Approximate values from a learned model for materials that may not exist.

VMnRh6 (space group P-1) / ML-DFT-r2SCAN / longitudinal speed of sound 6.01 km/s
tetragonal SrLaMo2O8 (space group I-4) / ML-r2SCAN+U / longitudinal speed of sound 5.15 km/s
triclinic Ba9Sr3Zr6Ge2O28 (space group P-1) / ML-DFT-r2SCAN / longitudinal speed of sound 6.03 km/s
Ni20H10La2O18 (space group P-1) / ML-r2SCAN+rVV10 / longitudinal speed of sound 6.29 km/s
triclinic Cu2Ca(AsO4)2 (space group P1) / ML-DFT-r2SCAN / longitudinal speed of sound 5.28 km/s
Sc4Rh2CuZn (space group I4/m) / ML-DFT-r2SCAN / longitudinal speed of sound 5.21 km/s
Y3Hf2Al3 (space group Immm) / ML-DFT-r2SCAN / longitudinal speed of sound 4.52 km/s
CuRuGa3 (space group Pm-3m) / ML-DFT-r2SCAN / longitudinal speed of sound 5.13 km/s
cubic Nb3Co (space group Pm-3n) / ML-DFT-r2SCAN / longitudinal speed of sound 5.95 km/s
monoclinic V2Cr2N3 (space group C2/m) / ML-DFT-r2SCAN / longitudinal speed of sound 8.16 km/s
rhombohedral K2In4Se3F3 (space group R-3m) / ML-r2SCAN+rVV10 / longitudinal speed of sound 3.45 km/s
triclinic C8H7CoF3OS2 (space group P-1) / ML-r2SCAN+rVV10 / longitudinal speed of sound 3.41 km/s
orthorhombic Mg6Rh5In (space group Immm) / ML-DFT-r2SCAN / longitudinal speed of sound 5.23 km/s
rhombohedral La5BiSb4 (space group R-3m) / ML-r2SCAN+rVV10 / longitudinal speed of sound 3.91 km/s
rhombohedral GeIn4Sb4S (space group R3m) / ML-r2SCAN+rVV10 / longitudinal speed of sound 3.71 km/s
orthorhombic MgGaZn4 (space group Cmmm) / ML-DFT-r2SCAN / longitudinal speed of sound 4.01 km/s
Dy2AlSi2 (space group P4/mbm) / ML-DFT-r2SCAN / longitudinal speed of sound 5.20 km/s
tetragonal Sc3Ru2Pd (space group P4/mmm) / ML-DFT-r2SCAN / longitudinal speed of sound 5.48 km/s
trigonal Y2Au2SnSi (space group P3m1) / ML-DFT-r2SCAN / longitudinal speed of sound 4.12 km/s
tetragonal SiMgAlSn2 (space group I-4m2) / ML-DFT-r2SCAN / longitudinal speed of sound 4.04 km/s
tetragonal Ir4CoP (space group P4/mcc) / ML-DFT-r2SCAN / longitudinal speed of sound 5.19 km/s
hexagonal Ca2LaZn6 (space group P6/mmm) / ML-DFT-r2SCAN / longitudinal speed of sound 3.88 km/s
tetragonal YIrGaZn4 (space group P4/mmm) / ML-DFT-r2SCAN / longitudinal speed of sound 4.42 km/s
rhombohedral Mg2AlVO6 (space group R3) / ML-DFT-r2SCAN / longitudinal speed of sound 8.59 km/s